| formula | space group | system | theory | remark | ε(0/+) − Ev [eV] |
|---|---|---|---|---|---|
| rhombohedral ordered PbZr0.5Ti0.5O3 | R3m | Nb_{Zr} | ML-HSE06 hybrid DFT | further charges may be stable | 3.3 |